compound & symmetry & functional & result \\
\hline
orthorhombic C$_{2}$H$_{8}$MgCl$_{2}$N$_{4}$Se$_{2}$ & Pmn2$_{1}$ & ML-r2SCAN+rVV10 & DOS effective mass m$_{d}$* of the conduction band 2.44 m₀ \\
monoclinic TiMo$_{3}$As$_{4}$ (titanium molybdenum arsenide) & Pm & ML-r2SCAN+rVV10 & interband imaginary permittivity ε″ at 5 eV 12.5 \\
cubic Ta-V-W-Mo compound TaVWMo & F$\bar{4}$3m & ML-r2SCAN meta-GGA & magnitude of the spin polarisation P at the Fermi energy 2.3 % \\
monoclinic Ni-Sn compound Ni$_{3}$Sn$_{7}$ & C2/m & ML-r2SCAN meta-GGA & cohesive energy (E$_{coh}$) 3.69 eV/atom \\
triclinic NaLiMo$_{3}$O$_{10}$ (sodium lithium molybdenum oxide) & P$\bar{1}$ & ML-r2SCAN + SOC & r2SCAN+SOC band gap 3.29 eV \\
Mn6Cd3Cu5 & Aea2 & ML-r2SCAN meta-GGA & interband imaginary permittivity ε″ at 0.75 eV 52 \\
Hf5Ga6Ge5Pd4 & I4/mmm & ML-r2SCAN meta-GGA & predicted energy gap including spin-orbit interaction 0.00 eV \\
rhombohedral Ba$_{3}$In$_{2}$Ge$_{3}$ (barium indium germanide) & R$\bar{3}$ & ML-r2SCAN meta-GGA & interband imaginary permittivity ε″ at 2 eV 16.9 \\
tetragonal SrLa$_{2}$CBi & I$\bar{4}$2m & ML-r2SCAN+rVV10 & transverse sound velocity 2.24 km/s \\
orthorhombic LiHF$_{2}$ & Imma & ML-r2SCAN meta-GGA & second-order elastic constant C$_{44}$ 19.8 GPa \\
hexagonal Ca-Pd-Sn compound CaPd$_{3}$Sn$_{2}$ & P6mm & ML-r2SCAN meta-GGA & elastic anisotropy index Aᵁ 0.145 \\
tetragonal MgIn$_{2}$P$_{4}$ (magnesium indium phosphide) & I$\bar{4}$2d & ML-r2SCAN+rVV10 & hole mass parallel to the c-axis 0.83 m₀ \\